Estimates, from a fitted model

For each compound: ML-estimated polycrystalline bulk modulus [gigapascals]; ML-estimated energy of formation [eV/atom]; ML-estimated Debye characteristic temperature [K]; ML-estimated coefficient of thermal conductivity [W/(m K)]
FeSb2.97As0.03Te0.004 is 87 -0.08 280 2.2
Ba3ZnGeN4 is 75 -0.71 282 1.5
Ba0.42Ni4Sb10.3Sn1.7 is 80 -0.25 254 12
RbAsS2 is 14.4 -0.74 165 1.2
Ni2CdWO6 is 166 -1.7 408 3.6
Zr2.86N3.25O0.75 is 220 -2.1 557 6.6
LiNi3 is 135 -0.08 414 64
ordered Sr0.5Ca0.5SiO3 is 95 -3.4 538 2.9
FeNi3Ge is 179 -0.23 401 12
Re3Ga (Cmcm, orthorhombic) is 285 -0.05 293 16
AlOTi2 (P63/mmc, hexagonal) is 154 -1.6 589 22
GaO is 95 -2.0 375 20
CPb2O5 is 67 -1.3 237 1.4
Ba3MoNb0.85Ta0.15O8.5 (R-3m, rhombohedral) is 73 -3.0 326 1.1
ZrTiRh is 146 -0.60 253 10
S3F2 is 9.4 -0.8 179 1.6